Output of a DFT surrogate:

compound & symmetry & system & theory & remark & result \\
\hline
Na3TaO4 & C2/c & Na migration by the interstitial mechanism, charge: 1, path: the easiest & ML-r2SCAN on a learned potential's paths & - & activation energy for migration 0.26 eV \\
IrTe$_2$/1L-GeSe & - & - & ML-r2SCAN+rVV10 with HSE06 band edges & this method failed a lab check & φ$_{Bn}$ 1.53 eV \\
As$_4$CdMgSn$_2$ & I$\bar{4}$ & hafnium atom occupying a magnesium lattice site & ML-r2SCAN+rVV10 with HSE06 band edges & further charges may be stable & ε(0/-) − E$_v$ 1.25 eV \\
CdF$_6$Rh & R$\bar{3}$ & - & ML-r²SCAN & - & effective mass of electrons 18.4 m0 \\
MoO$_4$Y & C2/c & (021) surface & ML-r²SCAN & - & surface energy per unit area 1.04 J/m² \\
amorphous Hf$_{0.35}$Ge$_{0.37}$Se$_{0.28}$ & - & - & ML-r²SCAN & a learned potential made the glass & DC dielectric constant 19.6 \\
HfLi$_2$MgO$_4$ & P$\bar{3}$m1 & - & ML-r²SCAN & - & static k value 21.1 \\
GaSe(0001) (P6$_3$/mmc)/hexagonal CaAgP(10$\bar{1}$0) interface & - & - & ML-r2SCAN+rVV10 with HSE06 band edges & - & E$_v$(GaSe) - E$_v$(CaAgP) -1.86 eV \\
(C,Th)O$_x$-inserted amorphous SiO$_2$/HfO$_2$ (inserted cations: 75% C, 25% Th) & - & - & ML-r²SCAN & a learned potential made the glass; this method failed a lab check; the HfO2 is largely crystalline & threshold voltage shift -0.581 V \\
orthorhombic V$_2$C(010)/tetragonal LaOCl(001) interface & - & - & ML-r2SCAN+rVV10 & this method failed a lab check & work per unit area to separate the interface into two free surfaces 0.93 J/m² \\
γ-LiAlO2-structured LiAlO$_2$(100)/Pd(111) interface & - & - & ML-r2SCAN+rVV10 with HSE06 band edges & - & φ$_{Bn}$ 2.93 eV \\
MnO$_6$SiW & P4$_2$nm & - & ML-HSE06 & - & high-frequency dielectric constant ε$_∞$ 5.09 \\
cubic BN(100)/hexagonal LaSeF(0001) interface & - & - & ML-r2SCAN+rVV10 with HSE06 band edges & - & E$_v$(BN) - E$_v$(LaSeF) -0.42 eV \\
GeLa$_8$Pb$_5$ & I$\bar{4}$ & - & ML-r²SCAN & - & formation energy -0.83 eV per atom \\
Ta2NiSeS4 & Cmcm & - & ML-r2SCAN+rVV10 & - & predicted electronic band gap 0.00 eV \\
Fm-3m Pt(111) on Fd-3m ZnAl2S4(100) & - & - & ML-r2SCAN+rVV10 & this method failed a lab check & work per unit area to separate the interface into two free surfaces 1.84 J/m² \\